Estimates for ideal, clean interfaces

Ibam Ba2ZnAs2(010) on I41/amd YVO4(100) / ML-r2SCAN+rVV10 / work of separation 0.71 J/m²
hexagonal Ti(0001)/cubic NaBr(110) interface / ML-r2SCAN+rVV10 (remark: this method failed a lab check: work of separation) / work of separation 0.79 J/m²
hexagonal Ti₃Se₄(101̄0)/cubic NaCl(110) interface / ML-r2SCAN+rVV10 (remark: this method failed a lab check: work of separation) / work of separation 0.62 J/m²
I-42d CuAlTe2(110) on I4/mmm Cs2HgO2(001) / ML-r2SCAN+rVV10 / work of separation 0.38 J/m²
tetragonal Mo₂N(101)/hexagonal Hf(101̄0) interface / ML-r2SCAN+rVV10 / work of separation 4.77 J/m²
orthorhombic MoP₂(111)/rhombohedral Bi(0001) interface / ML-r2SCAN+rVV10 / work of separation 0.79 J/m²
Fm-3m BaO(100) on Fm-3m SrF2(110) / ML-r2SCAN+rVV10 / work of separation 0.92 J/m²
hexagonal WC(101̄0)/trigonal La₂O₂Se(011̄1) interface / ML-r2SCAN+rVV10 (remark: this method failed a lab check: work of separation) / work of separation 1.09 J/m²
trigonal Co₂AlSi₂(011̄1)/tetragonal YSi₂(101) interface / ML-r2SCAN+rVV10 / work of separation 2.33 J/m²
3C-Ag(111)/cubic RbHgF₃(110) interface / ML-r2SCAN+rVV10 (remark: this method failed a lab check: work of separation) / work of separation 1.14 J/m²
cubic ZrO₂(111)/rhombohedral RbErO₂(0001) interface / ML-r2SCAN+rVV10 / work of separation 0.29 J/m²
cubic LaTe(100)/tetragonal TiGa₃(112) interface / ML-r2SCAN+rVV10 / work of separation 1.34 J/m²
face-centered cubic Au(110)/rutile-type IrO₂(110) interface / ML-r2SCAN+rVV10 / work of separation 1.65 J/m²
monoclinic Ni₃Sn₄(201̄)/hexagonal Co(0001) interface / ML-r2SCAN+rVV10 / work of separation 3.01 J/m²
cubic LiCl(100)/cubic CaO(100) interface / ML-r2SCAN+rVV10 / work of separation 0.37 J/m²
cubic RhSi(111)/tetragonal Sn(110) interface / ML-r2SCAN+rVV10 / work of separation 2.55 J/m²